These notes report only estimates from a machine-learned model of what the named methods would give, not calculations or measurements. Some random noise has been added.

Note that the ML-predicted HSE06 defect binding energy (pair and separate parts all uncharged, positive means bound) for the 1NN complex of the Zr vacancy with Mn on the Hf sublattice in HfZrO4 (Pc) is 2.0 eV.
Our ML-predicted r2SCAN estimate of the segregation energy per atom (most stable interface position minus a position inside the semiconductor) for Al occupying one Si site at the interface that Si(001) forms with Ba (remark: an idealized interface) is -1.4 eV.
At the ML-predicted HSE06 level, the pair binding energy (energy of the isolated neutral defects minus that of the neutral pair) for the C_i defect and the C_As substitutional defect in adjacent positions in the GaAs (F-43m) lattice is 2.69 eV.
The segregation energy (dopant energy at the best interface site minus that inside the semiconductor) obtained with ML-predicted r2SCAN for an interface between BaSi (relaxed from COD 2311051) and Si(001) containing one Co atom in an interstitial position (remark: an idealized interface) is -0.70 eV.
The entry for a film of W(110) on TiC(001) (rock salt structure) with a sheet density of 9.5e14 Cl atoms per cm² at the interface (remark: not checked against measurements) records the ML-predicted r2SCAN work of separation (relaxed, with the impurity staying on whichever surface gives the lower energy) as 0.27 J/m².
Property: relaxed adhesion energy (work per area to split the interface, minimized over which surface keeps the impurity); system: the Ag(001)-on-C40-type TaSi2(11-21) interface carrying H at a dose of 9.6e14 cm^-2 (remark: not checked against measurements); ML-predicted r2SCAN value: about 0.9 J/m2.
For the defect binding energy (pair and separate parts all uncharged, positive means bound) for Hf on the Mo sublattice immediately neighbouring substitutional Co on the Mo site in monolayer MoS2, the ML-predicted HSE06 value is 0.84 eV.
Density functional theory with ML-predicted r2SCAN puts the interface segregation energy for an extra Nb atom between lattice sites at the junction of Ti5Si3 (Mn5Si3 type) and SiGe(001) (remark: an idealized interface) at -2.3 eV.
For reference, the ML-predicted r2SCAN relaxed work of separation for the Cu3Au(111)/CrB-type VB(101) interface with 3.0e14 C atoms per square centimetre (remark: not checked against measurements) is 2.58 J/m2.
The segregation energy for one Ru atom in an interstitial position at the interface of La on Si(111) (remark: an idealized interface), according to ML-predicted r2SCAN, is -2.2 eV.
The short answer is that the ML-predicted HSE06 binding energy for the F_Ge substitutional defect next to interstitial Al in SiGe (F-43m) (remark: all defects neutral) is 4.06 eV.
For the work of separation of the Zn(0001)/rhombohedral trifluoride-type AlF3(01-12) interface with 1.4e15 N atoms per square centimetre (remark: not checked against measurements), ML-predicted r2SCAN yields 0.1 J/m2.
With ML-predicted HSE06, the overall cluster binding energy (all species neutral, positive when more stable than the fully separated parts) for the dopant-decorated vacancy Al2BeV in Ge (Fd-3m) is 1.3 eV.
The ML-predicted r2SCAN+rVV10 data give the relaxed separation work for Co(0001) bonded to tetragonal zirconia-type ZrO2(101) with 4.4e14 atoms/cm² of S in between (remark: this method failed a lab check: a work of adhesion's change between two substrates) as 0.6 J/m².
System: P substituting for Si at the interface between W5Si3 (W5Si3 type) and Si(111) (remark: an idealized interface); functional: ML-predicted r2SCAN; dopant segregation energy (positive if the dopant prefers the semiconductor interior to every interface site): about -1.5 eV.
The ML-predicted r2SCAN result for the segregation energy of an interface between amorphous Ho2Si2O7 and Si(001) containing one Au atom in an interstitial position (remark: an idealized interface; a learned potential made the glass) is about -1.60 eV.
